Estimates, from a fitted model

# ML-estimated volume modulus [GPa]; ML-estimated atomic volume [Å³]
ZnSr2O4 (No. 141) | 104, 14.09
NH4As4O6F | 25.5, 12.31
LaScSi2Pt2 | 144, 19.02
Ga0.95B0.05 (No. 229) | 64, 18.55
Cs2Nb3GaB12C2 | 150, 11.42
ZrTiGe4 | 119, 17.02
Yb2Cu17 | 117, 13.45
SrNi0.6Mn1.4As2 | 53, 20.9
GdNbAl2InAu | 108, 19.66
Mg2FeSnO5 | 161, 10.95
Ga0.8Al0.2 | 62, 18.65
NbNi2 | 202, 13.07
Sc0.3234Sm0.2156Ge3Te4 | 38.8, 28.0
Ag2Ba(CO3)2 (No. 166) | 54, 13.77
K4As2O7 | 32.8, 17.46
IrPO | 271, 12.21
Pd2Si3S | 118, 16.34
Zn(ClO3)2 | 20.9, 14.31
Rb2PtBr6 | 13.9, 31.6
Tl2SiO4 | 53, 16.32
FeP3 | 144, 13.95
CsCa0.92Mg0.08F3 | 49.1, 18.42
Re7Ga3 | 274, 14.57
HfNb2Ga9 (P6/mmm) | 113, 16.37